# Values estimated by a neural network for materials that may not exist

With ML-r²SCAN+rVV10 with HSE06 band edges, we obtain for 1L-SnSe contacted by Co (10-10) (remark: this method failed a lab check) an n-type Schottky barrier height of 0.52 eV.

With ML-r²SCAN+rVV10 with HSE06 band edges, we obtain for 1L-h-BN contacted by Nb (100) (remark: this method failed a lab check) an n-type Schottky barrier height of 1.64 eV.

With ML-r²SCAN+rVV10 with HSE06 band edges, we obtain for monolayer HfS2 on Ru(10-10) (remark: this method failed a lab check) an n-type Schottky barrier height of 0.56 eV.

Calculations on monolayer Sb2Te3 on Sb(0001) with ML-r²SCAN+rVV10 with HSE06 band edges (remark: this method failed a lab check) yield an n-type Schottky barrier height of -0.22 eV.

Calculations on 1L-GeS contacted by Nb<sub>2</sub>CS<sub>2</sub> with ML-r²SCAN+rVV10 with HSE06 band edges (remark: this method failed a lab check) yield an n-type Schottky barrier height of 2.15 eV.

With ML-r²SCAN+rVV10 with HSE06 band edges, we obtain for monolayer SnS on Ti(10-11) (remark: this method failed a lab check) an n-type Schottky barrier height of 0.85 eV.

Calculations on monolayer HfSe2 on AuIn2(111) with ML-r²SCAN+rVV10 with HSE06 band edges (remark: this method failed a lab check) yield an n-type Schottky barrier height of 0.21 eV.

Calculations on 1L-WSe<sub>2</sub> contacted by Rh (111) with ML-r²SCAN+rVV10 with HSE06 band edges (remark: this method failed a lab check) yield an n-type Schottky barrier height of 0.98 eV.

With ML-r²SCAN+rVV10 with HSE06 band edges, we obtain for 1L-MoSi<sub>2</sub>N<sub>4</sub> contacted by Ta (110) (remark: this method failed a lab check) an n-type Schottky barrier height of 0.61 eV.

With ML-r²SCAN+rVV10 with HSE06 band edges, we obtain for 1L-BiOCl contacted by Sn (101) (remark: this method failed a lab check) an n-type Schottky barrier height of -0.25 eV.

Calculations on 1L-MoSSe (S side down) contacted by Mo (110) with ML-r²SCAN+rVV10 with HSE06 band edges (remark: this method failed a lab check) yield an n-type Schottky barrier height of 0.65 eV.

Calculations on 1L-WSe<sub>2</sub> contacted by VS<sub>2</sub> with ML-r²SCAN+rVV10 with HSE06 band edges (remark: this method failed a lab check) yield an n-type Schottky barrier height of 1.75 eV.

With ML-r²SCAN+rVV10 with HSE06 band edges, we obtain for monolayer SnO on AuAl2(111) (remark: this method failed a lab check) an n-type Schottky barrier height of 1.62 eV.

With ML-r²SCAN+rVV10 with HSE06 band edges, we obtain for monolayer SnSe on Au(100) (remark: this method failed a lab check) an n-type Schottky barrier height of 0.85 eV.

With ML-r²SCAN+rVV10 with HSE06 band edges, we obtain for 1L-PdSe<sub>2</sub> contacted by TiS<sub>2</sub> (remark: this method failed a lab check) an n-type Schottky barrier height of 1.77 eV.

With ML-r²SCAN+rVV10 with HSE06 band edges, we obtain for 1L-antimonene contacted by Cu (100) (remark: this method failed a lab check) an n-type Schottky barrier height of 0.74 eV.

With ML-r²SCAN+rVV10 with HSE06 band edges, we obtain for monolayer PdSe2 on Cu(111) (remark: this method failed a lab check) an n-type Schottky barrier height of 0.91 eV.

With ML-r²SCAN+rVV10 with HSE06 band edges, we obtain for 1L-BiOI contacted by 1T-TaSe<sub>2</sub> (remark: this method failed a lab check) an n-type Schottky barrier height of 0.20 eV.

With ML-r²SCAN+rVV10 with HSE06 band edges, we obtain for monolayer BiOI on TiSe2 (remark: this method failed a lab check) an n-type Schottky barrier height of 0.63 eV.

With ML-r²SCAN+rVV10 with HSE06 band edges, we obtain for 1L-HfSe<sub>2</sub> contacted by Cu (110) (remark: this method failed a lab check) an n-type Schottky barrier height of 0.18 eV.

Calculations on monolayer ZrSe2 on Rh(111) with ML-r²SCAN+rVV10 with HSE06 band edges (remark: this method failed a lab check) yield an n-type Schottky barrier height of 0.41 eV.

With ML-r²SCAN+rVV10 with HSE06 band edges, we obtain for 1L-GeS contacted by Co (0001) (remark: this method failed a lab check) an n-type Schottky barrier height of 1.02 eV.

Calculations on 1L-HfS<sub>2</sub> contacted by In (101) with ML-r²SCAN+rVV10 with HSE06 band edges (remark: this method failed a lab check) yield an n-type Schottky barrier height of 0.24 eV.

With ML-r²SCAN+rVV10 with HSE06 band edges, we obtain for 1L-PbI<sub>2</sub> contacted by Pd (100) (remark: this method failed a lab check) an n-type Schottky barrier height of 1.00 eV.